Estimates, from a fitted model

compound | ML-estimated unit-cell parameter c [nm]
P63/mmc Pb0.7Bi0.3 | 0.575
I4/mmm TmIn2Pt2 | 0.899
I4/mmm Al0.97Bi0.03 | 0.587
I4mm Ge3IrPd | 1.012
P4_2/mbc Co(RuO2)2 | 0.784
P4_2/mnm Nb20.4Ru4.56Fe1.14Ge3.9 | 0.4734
P-3m1 Zn(ReTe4)2 | 0.714
R-3m Li4AlZn3O8 | 1.457
P63mc Cd0.59Cu0.41S | 1.294
I4/mmm Rb0.69K1.31NiO2 | 1.356
P41 CuH3CSO7 | 1.114
I-4 LiCdS4P | 0.945
P6_3cm Tm1.51Mn0.49O3 | 0.955
I4/m PrCu6Se12 | 0.838
P6_3/mcm Ta6W2O19 | 0.867
R-3 Zn0.25Mg0.75MnF6 | 1.589
R-3m Li0.59Na0.41NiO2 | 1.732
P-31c AlTlPdF6 | 0.842
I-4 ZnCu2Sn0.3Ge0.7Se4 | 1.109
P-3m1 Ce4Cu2As5 | 0.977
I4mm SrSnS3 | 1.493
I4/mmm Sr2Co0.71Nb0.29O4 | 1.462
P4_2/mnm Na2H4Pd | 0.629
P4_2/n SeFeC6H5 | 0.623
P63/m Ba4Se6Sr6Br2O21 | 0.857
P-31c Na2Sc2B2O7 | 1.250
I-4 HgGa2Te3.4Se0.6 | 1.191
P4/nmm YNiAsSe | 0.915
P63/mmc Ni2Mo | 0.4884
cesium titanium trichloride (CsTiCl3) (P6_3/mmc) | 0.743
P-62m Al9Mg3Ga5Os | 0.639
P-3m1 Na2MnF6 | 0.644